Crystal & Space group & System & Functional & Remark & Result \\
\hline
Ti(0001)/zinc blende-type BP(110) interface & - & - & ML-r²SCAN+rVV10 with HSE06 band edges & - & n-type barrier height 1.24 eV \\
Mg2Co5InB2 & P4/mbm, #127 & In/Mg site exchange, charge: 0 & ML-r2SCAN meta-GGA & - & antisite pair formation energy (nearby sites) 0.84 eV \\
amorphous tellurium aluminum oxynitride (Te0.89Al0.11O1.14N0.537) & - & - & ML-r²SCAN+rVV10 & a learned potential made the glass & formation energy E_f -0.93 eV/atom \\
amorphous indium gallium tin oxide (In0.82Ga0.11Sn0.07O1.535) & - & - & ML-r²SCAN+rVV10 & a learned potential made the glass & formation energy E_f -1.80 eV/atom \\
Ba2Y2O5 & P4/mmm, #123 & - & ML-r2SCAN meta-GGA & - & effective mass of a hole (m*h) 1.40 m_e \\
NaLi3Tc2F12 & P3m1, #156 & - & ML-r2SCAN meta-GGA & - & compression modulus 39.8 GPa \\
Mg2Be5B4 & Fmmm, #69 & (001) surface plane & ML-r2SCAN meta-GGA & - & specific surface energy 1.39 J/m^2 \\
Sr6SiGeBi4 & P-62m & - & ML-HSE06 hybrid DFT & - & estimated band gap Eg 0.28 eV \\